Machine-learning estimates for real and hypothetical materials (not first-principles results).

1. Al5 O15 P3 [No. 5]: ML-DFT (r2SCAN) shear modulus G 34.3 GPa